The reference value for the ML-estimated forbidden gap of Al2I2Cl6O23 is 6.8 eV.

Rb2Te0.02Pd2.98S4 has an ML-estimated energy gap of 1.43 electron volts.

Answer: the room-temperature ML-estimated band-gap energy of Cc Ga2GeK2S6 is 3.25 eV.

In the case of BaGa2SnS6, the room-temperature ML-estimated energy gap is 3.1 eV.

> what's the room-temperature ML-estimated fundamental band gap of SrCeSn2Se6 [Pmc21]?
0.83 eV

AgSbBa2Se0.5S5.5 has an ML-estimated E_g that is 1.43 eV.

Exercise 4. Use the fact that the ML-estimated energy gap of Sb8Pd5O17 is 2.0 electronvolts.

pretty sure the ML-estimated band gap energy of Tb2Te2O5 is 2.61 electron volts

The accepted ML-estimated energy gap of Ba2Cl2MgO2 [I4/mmm] is 5.55 electronvolts.

Specification: ML-estimated band gap of CaK0.94Nb0.06As, 1.24 eV

It is well established that the ML-estimated fundamental gap of PdCo0.47Ni0.53O3 is 0.95 eV.

Just to confirm, the room-temperature ML-estimated band gap of V2O2.3Si0.7 is 0.51 eV.

Ba2In0.15P1.85Se5 (P21) (RT): ML-estimated bandgap = 2.24 eV

MgPbO2; ML-estimated band gap; 3.12 eV

The tabulated ML-estimated bandgap of Cs2PdSe10 is 1.49 eV.

YbBiSSeO displays an ML-estimated bandgap of 0.68 electron volts.